Machine-learning estimates, not calculations

surrogate r²SCAN+rVV10 run on BaH2(100)/NaCl(100) interface finished: work of separation W_sep = 0.69 J/m2
surrogate r²SCAN+rVV10 run on ZrB2(10-11)/Ti2O3(0001) interface finished: work of separation W_sep = 2.62 J/m2
surrogate r²SCAN+rVV10 run on CoSi(100)/SrAgP(10-12) interface (remark: this method failed a lab check: work of separation) finished: work of separation W_sep = 1.74 J/m2
surrogate r²SCAN+rVV10 run on CoSi2(111)/Pd2B(010) interface finished: work of separation W_sep = 2.61 J/m2
surrogate r²SCAN+rVV10 run on RbSmSe2(0001)/hexagonal MoS2(0001) interface finished: work of separation W_sep = 0.31 J/m2
surrogate r²SCAN+rVV10 run on Sn(100)/Si-terminated RuSi(111) interface (remark: this method has passed no lab check, and failed one on pairs that react) finished: work of separation W_sep = 1.57 J/m2
surrogate r²SCAN+rVV10 run on Nb5B6(010)/NiF2(110) interface (remark: this method failed a lab check: work of separation) finished: work of separation W_sep = 1.48 J/m2
surrogate r²SCAN+rVV10 run on YPt3(100)/YMg(100) interface finished: work of separation W_sep = 4.51 J/m2